Estimates from a network trained on simulations for real and hypothetical materials (not simulated directly).

We ran ML-r2SCAN on a learned potential's paths on Mn vacancy migration in AuMn4 [Ccce, no. 68] (path: the easiest) and found that its diffusion barrier is 0.69 eV.

We ran ML-r2SCAN+rVV10 on R-3m RbNdSe2(0001) on top of R-3m Ba3P2O8(0001) (remark: this method failed a lab check) and found that its work of separation is 0.59 J m-2.